Compound & Symmetry & Theory & Remark & Result \\
\hline
InAs0.1875P0.6875Sb0.125/GaAs on InAs(001) & - & ML-HSE06+SOC & this method failed a lab check & barrier height for electrons going from InAs$_{0.1875}$P$_{0.6875}$Sb$_{0.125}$ to GaAs -0.1 eV \\
CoMo amorphous alloy (atomic ratio Co:Mo = 52:48) & - & ML-r2SCAN & a learned potential made the glass; the modulus is about 15% above a fully relaxed glass's & Young's modulus E 169 GPa \\
RbInTeSe & Ima2, #46 & ML-HSE06 & - & E$_{form}$ -0.9 eV per atom \\
β-Al1.25Ga0.75O3/β-Al0.75Ga1.25O3 on β-Lu2O3(010) & - & an ML model of a dielectric-dependent hybrid+SOC & this method failed a lab check & barrier height for holes going from β-Al$_{1.25}$Ga$_{0.75}$O$_{3}$ to β-Al$_{0.75}$Ga$_{1.25}$O$_{3}$ -0.1 eV \\